We used a machine-learned model to estimate what the named method would give for every value below; these are not calculations or measurements. Some random noise has been added.

With exchange and correlation described by estimated r2SCAN, the segregation energy (final minus initial energy as the dopant leaves the semiconductor interior for the best interface site) for interstitial Al placed at the Ca5Ge3 (relaxed from COD 1525750)-on-Si(110) interface (remark: an idealized interface) is -1.73 eV.
In the case of a single Fe interstitial at the interface between BaGe6 and Si(110) (remark: an idealized interface), the segregation energy per dopant atom from estimated r2SCAN is -1.05 eV.
For N substituting for Si located at the Si(110)/Al boundary (remark: an idealized interface), we find the estimated r2SCAN best-site segregation energy to be about -2.84 eV.
The value we adopt for the estimated r2SCAN dopant segregation energy of As on a host lattice site placed at the Hf5Ge3-on-Si(110) interface (remark: an idealized interface) is -0.7 eV.
Property: bulk-to-interface transfer energy (dopant energy at the best interface site minus that in the semiconductor); system: a substitutional Al atom in the interfacial region of WC/Si(111) (remark: an idealized interface); estimated r2SCAN value: about -1.8 eV.
What does estimated r2SCAN give for the interfacial segregation energy (energy at the preferred interface site, taking the semiconductor interior as zero) of Li at an interstitial site at the plane of contact between HfOs and Si(110) (remark: an idealized interface)? about -0.4 eV.
For one Nb atom in an interstitial position at an interface site in the Zr5Pb3/Si(001) stack (remark: an idealized interface), the interfacial segregation energy (energy at the preferred interface site, taking the semiconductor interior as zero) expected from estimated r2SCAN is -2.5 eV.
